ML-r2SCAN meta-GGA gives orthorhombic NaZnAgPt$_2$O$_6$ (Ima2) a G-modulus of 42.6 GPa.